All values below are estimates from a machine-learned model of what the named method would give, not calculations or measurements. Some random noise has been added.

In the surrogate HSE06 description of a cluster of two Te and two Sn substituted next to a vacancy in Ge (Fd-3m) (remark: all defects neutral), the total binding energy is 5.5 eV.
Modelling the Te-on-Si substitution sitting between the Gd3Si5 (AlB2 type with ordered vacancies) film and the Si(110) surface (remark: an idealized interface) with surrogate r2SCAN, one finds that the best-site segregation energy is -2.8 eV.
If surrogate r2SCAN is used for Sc(0001)/ζ-Fe2N-type W2C(111) with P at a dose of 8.8e14 cm^-2 between film and substrate (remark: not checked against measurements), the resulting separation energy per unit area (after relaxation, impurity kept on the side that minimizes the energy) is about 3.08 J/m².
Within the surrogate r2SCAN approximation, the segregation energy (best interface site versus semiconductor bulk, negative values favour pile-up) for Zr at an interstitial site sitting between the ScNi2Ga film and the Si(111) surface (remark: an idealized interface) takes the value -2.9 eV.
Using surrogate r2SCAN+rVV10, we find that the film-substrate work of separation (including relaxation, with the impurity remaining on the surface where it is more stable) for monoclinic tungsten trioxide-type WO3(010) coated with Pt(111), with 0.40 ML of Ti at the boundary (remark: this method failed a lab check: a work of adhesion's change between two substrates) is about 1.8 J/m².
The short answer is that the surrogate HSE06 binding energy for the Au_Si substitutional defect directly beside a single Te atom replacing O in HfSiO4 (remark: all defects neutral) is 4.2 eV.
